ML-r2SCAN meta-GGA predicts that the (041) surface of BaLa2Ir2H12Te (C2/m) (from the bulk band edges) has an ionisation energy of 5.07 eV.

ML-r2SCAN+U gives the (20-3) surface of Sr2V3O8 (C2/m) (from the bulk band edges) an ionisation energy of 4.66 eV.

ML-HSE06 hybrid DFT predicts that an ordered Hg0.5Zn0.5As(120) slab (P42/m) (from the bulk band edges) has an ionisation energy of 4.97 eV.

ML-HSE06 hybrid DFT predicts that an AgInSe2(110) slab (I-42d) (from the bulk band edges) has an ionisation energy of 5.99 eV.

ML-HSE06 hybrid DFT predicts that an ordered Mg0.5Zn0.5S(101) slab (I-42d) (from the bulk band edges) has an ionisation energy of 7.14 eV.

ML-r2SCAN meta-GGA gives an AlAsSe3(40-1) slab (C2/m) (from the bulk band edges) an ionisation energy of 5.57 eV.

ML-HSE06 hybrid DFT predicts that a Zn2InNiSb2F18(001) slab (Cm) (from the bulk band edges) has an ionisation energy of 8.59 eV.

ML-r2SCAN meta-GGA predicts that a Rb2GeW3O12(100) slab (P4332) (from the bulk band edges) has an ionisation energy of 7.16 eV.